Machine-learning estimates, not calculations

surrogate HSE06 gives a nearest-neighbor pair of an extra, interstitial Cu atom and Cu substituting for Hf in monoclinic HfO2 a binding energy (positive if they attract) (Cu_Hf(-1) + Cu_i(+2) → Cu_Hf–Cu_i(+1)) of 1.53 eV.